Estimated by a model fitted to DFT

With ML-DFT-HSE06, we obtain for Na on C's site next to interstitial Ni in 4H-SiC (space group P63mc) a pairing energy (neutral defects, > 0 is attractive) of 1.83 eV.